Surrogate-model predictions

diamond, nearest-neighbour pair of one Zr atom in place of a host C atom and As at a site normally held by C | ML-HSE06 | complex binding energy, As_C(0) + Zr_C(0) + e⁻ → As_C–Zr_C(-1) -0.14 eV
bulk 2H-WSe2, Al on W's site next to Al on W's site | ML-predicted HSE06 (remark: shallow levels aren't counted) | transition level above valence band (0/-1) 0.41 eV
HfO2 (Pca21), N on interstitial sites carrying total charge +3, polar orthorhombic | ML-estimated HSE06 | long-range migration barrier 0.95 eV
rhombohedral LaAlO3 (R-3c), Mg on La's site next to Nb on La's site | ML-estimated HSE06 (remark: shallow levels aren't counted) | -1/-2 charge-state transition energy above the VBM 5.11 eV
beta-Ga2O3 (C2/m), Na on Ga's site next to O on Ga's site | surrogate HSE06 | binding energy when E_F lies at the conduction band's bottom 0.14 eV
4H-SiC, Fe on Si's site next to S on Si's site | ML-predicted HSE06 (remark: shallow levels aren't counted) | thermodynamic 0/-1 level above the valence band 2.77 eV
alpha-Al2O3, Fe on Al's site next to Ge on Al's site | ML-HSE06 | binding energy of the pair in charge state -2 -0.19 eV
rutile SnO2, -1 state of H on interstitial sites | surrogate r2SCAN | migration barrier 0.72 eV
monoclinic ZrO2 (P21/c), nearest-neighbour pair of interstitial Mn and one F atom in place of a host O atom | ML-HSE06 (remark: shallow levels aren't counted) | +2/+1 ionization level above the VBM 3.24 eV
rutile TiO2 (P42/mnm), K on Ti's site next to Y on Ti's site | estimated HSE06 | binding energy, neutral complex from neutral partners 0.49 eV
rutile GeO2, first-neighbour pair formed by Ga at a site normally held by Ge and a single Y atom replacing Ge | ML-predicted HSE06 | binding energy with pair and constituents neutral 0.82 eV
wurtzite GaN (P63mc), Mo_Ga-Sr_Ga pair | ML-estimated HSE06 | E_B (neutral) 2.53 eV
wurtzite AlN (P63mc), As occupying one N site adjacent to one Mn atom in place of a host Al atom | estimated HSE06 | neutral complex dissociation energy 1.03 eV
bixbyite Y2O3, single In atom replacing Y with a single Fe interstitial as its nearest neighbour | ML-estimated HSE06 (remark: shallow levels aren't counted) | energy of the +1/0 transition above the valence band top 3.78 eV
zinc-blende GaSb (F-43m), nearest-neighbour pair of one F atom in place of a host Sb atom and Be at a site normally held by Ga | ML-HSE06 | complex binding energy with E_F at the valence band's top 0.65 eV
cubic In2O3, 1NN complex of one Ti atom in place of a host In atom with one Sr atom in place of a host In atom | ML-predicted HSE06 | binding energy (positive if they attract) (between neutral defects) 2.63 eV
α-quartz SiO2 (P3221), nearest-neighbor pair of an O_i interstitial and Al on the Si site | estimated HSE06 | charge-conserving binding energy for Al_Si(0) + O_i(0) → Al_Si–O_i(0) 1.67 eV
ZrN, substitutional Sn on the Zr sublattice diffusing with a Zr vacancy, rock-salt | surrogate r2SCAN | long-range migration barrier 3.76 eV
litharge-type SnO, complex of Na on the Sn site and interstitial Cr | ML-predicted HSE06 | binding energy (attraction positive) for Na_Sn(-1) + Cr_i(+3) → Na_Sn–Cr_i(+2) 1.17 eV
germanium, complex of Bi on the Ge site and interstitial Ni | ML-predicted HSE06 | pair binding energy for a Fermi level at the valence band's top -0.1 eV
β-Si3N4, interstitial C adjacent to the B-on-Si substitution | estimated HSE06 | charge-neutral pair binding energy 3.76 eV
Si2N2O (Cmc21), C on O's site next to Li on Si's site | estimated HSE06 (remark: shallow levels aren't counted) | transition level for -4/-5 relative to the VBM 5.28 eV
C54 TiSi2, Bi_Si–V_Si complex | estimated r2SCAN | migration barrier 1.67 eV
silicon, Mn interstitial next to Sb occupying one Si site | estimated HSE06 (remark: shallow levels aren't counted) | transition level below conduction band (+2/+1) 0.48 eV